# Neural-network predictions (not first-principles results)

ML-r2SCAN+rVV10 predicts that Zr$_2$AlSe$_4$ in bilayer form (remark: this method failed a lab check) has a work of separation of 0.32 J/m².
an ML model of a dielectric-dependent hybrid+SOC predicts that the β-(In$_x$Ga$_{1-x}$)$_2$O$_3$ (x = 0.125)/β-AlGaO$_3$ heterojunction, coherently strained to ($\bar{2}$01)-oriented β-Al$_{1.5}$Ga$_{0.5}$O$_3$ (remark: this method failed a lab check) has a hole barrier from the first layer into the second of 0.4 eV.
ML-r²SCAN predicts that Ti$_6$Pd$_5$Cu (Immm, no. 71) has an estimated band gap of 0.0 eV.
ML-GGA-PBEsol gives MnIrNi (Pnma) a bulk modulus of 245 GPa.
ML-r2SCAN+rVV10 gives 1L SnS$_2$ contacted by Rh(111) a unrelaxed work of separation of 3.2 J/m².
ML-r²SCAN predicts that Zr$_8$Co$_3$Zn (C222, no. 21) has a bulk modulus of 108 GPa.
ML-HSE06 on a learned potential's paths predicts that Mg vacancy hopping in Mg$_4$Te$_3$W$_3$O$_{16}$ (P6$_3$mc, no. 186) (ion charge: 2, path: the easiest) has a migration barrier of 1.7 eV.
ML-r²SCAN gives ordered Ba$_{0.5}$Ca$_{0.5}$Al$_2$O$_4$ (P$\bar{1}$, no. 2) (remark: without LO-TO splitting) a highest zone-center phonon frequency of 922 cm-1.
ML-r2SCAN+U+rVV10 predicts that Mn$_4$Sb$_2$TeO$_{12}$ (R$\bar{3}$, no. 148) has an estimated band gap of 1.5 eV.
ML-HSE06+SOC predicts that AlAs0.6875Sb0.3125/Al0.125Ga0.875As0.9375P0.0625 on GaAs0.1875P0.8125(110) (remark: this method failed a lab check) has a hole barrier from the first layer into the second of 0.2 eV.
ML-r2SCAN+rVV10 predicts that K16Sr2Mg9NF35 (Imm2) has a bulk modulus of 63 GPa.
ML-r²SCAN predicts that SnMo2O8 (C2/c) has a mean linear thermal expansion at 300 K of 7 ppm/K.